WSi2N4 monolayer in contact with platinum(111) / ML-r2SCAN+rVV10 with HSE06 band edges (remark: this method failed a lab check) / E_c − E_F at the interface: 1.98 eV